Estimates for ideal, clean interfaces

formula, functional, work of separation [J/m²]
tetragonal MgF₂(100)/tetragonal Rb₂CaH₄(001), estimated r2SCAN+rVV10, 0.3